# Predictions of a model fitted to DFT for materials that may not exist (not calculations)

crystal; space group; method; density [g/cm³]
CaMg4Cd2; P-6m2, #187; ML-r2SCAN; 3.43
MgNiRh; Imma; ML-r2SCAN; 7.24